Estimates for ideal, clean interfaces

trigonal TiSe₂ (0001)/cubic Nb₃Ge (100)
functional: ML-estimated r2SCAN+rVV10
W_sep: 2.07 J m⁻²